Machine-learning estimates, not calculations

Fm3̄m Ir(111) on Cccm SrGa₂Te₄(010)
functional: ML-r²SCAN+rVV10
remark: this method failed a lab check: work of separation
work of separation: 1.1 J/m²

Fd3̄m PrMg₂(100) on R3̄m Ti₈C₅(011̄2)
functional: ML-r²SCAN+rVV10
work of separation: 2.3 J/m²

Fm3̄m Li₂S(111) on P4₂/mnm SnO₂(101)
functional: ML-r²SCAN+rVV10
work of separation: 0.9 J/m²

Im-3m Li(111) on Pm-3m TbZn(111)
functional: ML-r²SCAN+rVV10
work of separation: 1.7 J/m²

P6₃/mmc Zr(0001) on Fd3̄m YPt₂(100)
functional: ML-r²SCAN+rVV10
work of separation: 3.8 J/m²

Pnma SrRuO₃(010) on F4̄3m BeTe(100)
functional: ML-r²SCAN+rVV10
remark: this method failed a lab check: work of separation
work of separation: 2.5 J/m²

Fm-3m Ag(111) on Fddd SrN6(113)
functional: ML-r²SCAN+rVV10
remark: this method failed a lab check: work of separation
work of separation: 0.5 J/m²

P3̄m1 SrMg₂Bi₂(101̄1) on P6₃mc CdSe(101̄0)
functional: ML-r²SCAN+rVV10
work of separation: 0.5 J/m²

Fm3̄m NbC(100) on I4/mcm Mo₅Ge₃(100)
functional: ML-r²SCAN+rVV10
work of separation: 1.8 J/m²

Im3̄m Cr(100) on Fd3̄m Pd₁₃Te₃(100)
functional: ML-r²SCAN+rVV10
work of separation: 3.5 J/m²

Hf(0001)–Zr-terminated SrZrO₃(101) interface
functional: ML-r²SCAN+rVV10
remark: this method failed a lab check: a work of adhesion's change between two substrates
work of separation: 2 J/m²

Pnma YF₃(101) on C2/c NdNbO₄(221̄)
functional: ML-r²SCAN+rVV10
work of separation: 1.4 J/m²

P6₃/mmc Mg(101̄0) on P6₃/mmc Ti₂GaC(101̄0)
functional: ML-r²SCAN+rVV10
work of separation: 1.6 J/m²

Fm3̄m KH(110) on P4̄m2 AlInP₂(112) [zincblende (110)]
functional: ML-r²SCAN+rVV10
work of separation: 1.3 J/m²

Fd3̄m ZrW₂(100) on F4̄3m GaSb(100)
functional: ML-r²SCAN+rVV10
remark: this method failed a lab check: work of separation
work of separation: 3.2 J/m²

Fd3̄m YNi₂(100) on Fm3̄m VN(100)
functional: ML-r²SCAN+rVV10
work of separation: 2.5 J/m²

Pm3̄m SmRh(100) on Imma BaAg₂(011)
functional: ML-r²SCAN+rVV10
work of separation: 2.1 J/m²

P63/mmc Pt2Si3(0001) on Pnnm InS(010)
functional: ML-r²SCAN+rVV10
remark: this method failed a lab check: work of separation
work of separation: 1.5 J/m²

Fddd TiSi₂(010) on P2₁/m TiS₃(001)
functional: ML-r²SCAN+rVV10
remark: this method failed a lab check: work of separation
work of separation: 1.2 J/m²

Cmcm LaRh(010) on Cmcm ZrSi₂(010)
functional: ML-r²SCAN+rVV10
work of separation: 2.7 J/m²

P4/mmm CoPt(100) on C2/m Sr2Ru3O10(10-1)
functional: ML-r²SCAN+rVV10
work of separation: 3.3 J/m²

C2/c Bi₂Se₃O₁₀(111̄) on Pm3̄m SrZrO₃(100)
functional: ML-r²SCAN+rVV10
work of separation: 1.1 J/m²

Pnma Ni₂Ge(100) on Pnma YF₃(101)
functional: ML-r²SCAN+rVV10
remark: this method failed a lab check: work of separation
work of separation: 0.5 J/m²

Fd3̄m ZrMo₂(110) on R3̄m NaHoS₂(101̄4)
functional: ML-r²SCAN+rVV10
remark: this method failed a lab check: work of separation
work of separation: 1.7 J/m²